Compound  Symmetry  Case  Functional  Remark  Result
La$_{6}$YPd  P4/mmm  -  ML-DFT (r2SCAN)  -  compression modulus 30.5 GPa
ZnAg$_{2}$GeSe$_{2}$S$_{2}$  R3m  zinc antisite on the silver site  ML-r2SCAN with HSE06 band edges  further charges may be stable  (0/+) CTL above the VBM 0.51 eV
CoAl(110) bonded to rhombohedral perovskite-structured LaAlO$_{3}$(11$\bar{2}$0)  -  -  ML-r2SCAN+rVV10  this method failed a lab check  ideal work of separation 1.40 J/m2
YHfIr$_{2}$(212) slab  P4/mmm  -  an ML model of the study of adsorption in HSE06 (starting from r2SCAN's structures)  -  energy of nitrogen adsorption with the Heyd–Scuseria–Ernzerhof (HSE06) functional -1.10 eV
YSbSe$_{4}$  P2$_{1}$/c  -  ML-r2SCAN+rVV10  -  compression modulus 34.0 GPa
triclinic KRb2NaV2Mo3O16  No. 2  sodium vacancy diffusion, ion charge: 1, path: the easiest  ML-r2SCAN on a learned potential's paths  -  diffusion barrier 1.10 eV
Fd-3m C(110) on Cmcm InBr(010), fit 2  -  -  ML-r2SCAN+rVV10 with HSE06 band edges  -  valence band offset of C with respect to InBr -1.32 eV
melt-quenched amorphous Co-B-Hf (18 at.% B and 15 at.% Hf, balance Co)  -  -  ML-DFT (r2SCAN)  a learned potential made the glass  material density 10.08 g cm⁻³
NiSn$_{2}$Pd$_{3}$(10$\bar{1}$2) slab  P6$_{3}$/mmc  -  ML-DFT (r2SCAN)  -  workfunction 4.48 eV
PtGa$_{2}$ contact to ZnO(000$\bar{1}$)  -  -  ML-r2SCAN with HSE06 band edges  this method failed a lab check  Schottky barrier height for electrons 0.18 eV
glassy tantalum silicon oxide (Ta$_{0.65}$Si$_{0.35}$O$_{2.325}$)  -  -  ML-DFT (r2SCAN)  a learned potential made the glass  static k value 11.3
C8HNaP4O2  P21/c  -  ML-r2SCAN+rVV10  -  formation energy per atom -0.27 eV per atom
bilayer Os3SiTe6  -  -  ML-r2SCAN+rVV10  this method failed a lab check  W$_{sep}$ 0.468 J/m2
In3CrO6  P21/c  (210) surface, from the bulk band edges  ML-hybrid DFT (HSE06)  -  VBM depth below vacuum 6.91 eV
Pt3Sb on amorphous ZrO2  -  -  ML-DFT (r2SCAN)  a learned potential made the glass; this method failed a lab check  effective workfunction Φ$_{eff}$ 4.85 eV
Ba$_{8}$Bi$_{6}$Pt$_{4}$Au$_{3}$(24$\bar{1}$) slab  Cm  -  ML-r2SCAN+rVV10  -  workfunction 3.18 eV